Estimates, from a fitted model

# ML-estimated Debye temperature [K]; ML-estimated volume per atom V₀ [Å³]
Ca0.95Fe0.05O: 628 13.86
Cr2SnW2O11: 503 11.09
Sc3PtGe3: 361 18.23
Pt0.1365Ir0.7735S2: 319 16.84
OsO3: 381 12.65
CaBiAgS3: 227 23.1
Tm2Sc2Co23Si2B6: 466 11.28
SrGa0.5Al0.5Ge: 281 25.0
La(PPt)2: 275 17.45
RbS6W2: 174 24.6
Nb0.63Mo0.37B2: 816 8.80
Zr2Fe0.3Au0.7: 247 20.2
Zn6Mn5O16: 488 9.92
NdNi4Au: 315 14.71
HoPdSi: 296 18.16
AgRh2O3.39S0.61: 287 12.29
SmSnPt3: 215 19.06
Ge4Pd2O: 232 16.81
LaMnCoGe2: 331 17.86
CeZn3Au2: 231 18.63
Au0.5Pd0.5Te2: 185 25.7
RbCu3Ru4Se12 (#204): 243 19.67
As2Cr: 431 16.08
Zr6SLi: 287 20.7